Y4Al3GaN4 (Cmcm); ML-r2SCAN+rVV10 (remark: without LO-TO splitting); ω_max(Γ) 626 1/cm
Cd0.8125Zn0.1875Se–AlSb0.625As0.375 heterointerface, pseudomorphic on InAs0.625P0.375(001); ML-HSE06 + SOC (remark: this method failed a lab check); Ev(Zn0.1875Cd0.8125Se) - Ev(AlAs0.375Sb0.625) -1.02 eV